formula, space group, method, ρλ product along the best axis [×10⁻¹⁶ Ω m²]
orthorhombic NbVNi, "Pnma, No. 62", ML-DFT (r2SCAN), 13
orthorhombic BaPd2Au5, "Pbam, No. 55", ML-DFT (r2SCAN), 18
tetragonal Sc4YTe5, "I4/m, No. 87", ML-r2SCAN+rVV10, 12
tetragonal MnPt9Ga2, "P4/mmm, No. 123", ML-DFT (r2SCAN), 10
HfSc2Ni11, Cmc21, ML-DFT (r2SCAN), 14
orthorhombic La2Hf4Zn5Ga3IrRu3, "Amm2, No. 38", ML-DFT (r2SCAN), 17
tetragonal OsRh2Ag, "P4/mmm, No. 123", ML-DFT (r2SCAN), 6.3
tetragonal Ca2Ir2Mg3Al, "I4/mmm, No. 139", ML-DFT (r2SCAN), 16
AsCo2Au8, C2/m, ML-DFT (r2SCAN), 17
rhombohedral La4Ga2Sb8Pd3Rh3, "R3m, No. 160", ML-DFT (r2SCAN), 21
hexagonal FeOs2, "P63/mmc, No. 194", ML-DFT (r2SCAN), 9
Y4Sc4Zn6HgPd, P4mm, ML-DFT (r2SCAN), 15
rhombohedral Nb5Si6Ni7Rh3, "R-3m, No. 166", ML-DFT (r2SCAN), 24
ScPt2Zn, P4/mmm, ML-DFT (r2SCAN), 8
tetragonal Ag3Pd, "I4/mmm, No. 139", ML-DFT (r2SCAN), 10
Ca8NiSc2, C2/m, ML-DFT (r2SCAN), 28
orthorhombic Ba3Cu2Pd2Rh2, "Pmn21, No. 31", ML-DFT (r2SCAN), 29
orthorhombic CuBi3, "Pmna, No. 53", ML-r2SCAN+rVV10, 16
hexagonal Al15Zn15Au2, "P-6m2, No. 187", ML-DFT (r2SCAN), 13
monoclinic Mn2Pd6Pt, "C2/m, No. 12", ML-DFT (r2SCAN), 12
Ti3Ag16Ge2Bi3, Pnnm, ML-DFT (r2SCAN), 20
tetragonal CaAgZnSn2, "I-4m2, No. 119", ML-DFT (r2SCAN), 21
hexagonal La2CrGaPd3Pt3, "P-6c2, No. 188", ML-DFT (r2SCAN), 22
monoclinic Ca2CuIn3, "Cm, No. 8", ML-DFT (r2SCAN), 15